Cr2Li3N5 in Cmc21 | ML-r2SCAN+rVV10 | ρ: 3.06 g/cm³
Cd3Mn2Li2Ge3Sb8 in P-1 | ML-HSE06+D3 | ρ: 6.02 g/cm³
CdMg3Te4 in P-4m2 | ML-r2SCAN+rVV10 | ρ: 4.30 g/cm³
Cr4Si3 in Cmcm | ML-r²SCAN | ρ: 5.47 g/cm³
LuLi2KBr6 in R3 | ML-r2SCAN+rVV10 | ρ: 4.13 g/cm³
LiNbRhSb in F-43m | ML-r2SCAN+rVV10 | ρ: 8.45 g/cm³
Ru2P2Se in P21/c | ML-r2SCAN+rVV10 | ρ: 7.42 g/cm³
Ga3MnLi3S8 in R-3m | ML-r2SCAN+U | ρ: 3.46 g/cm³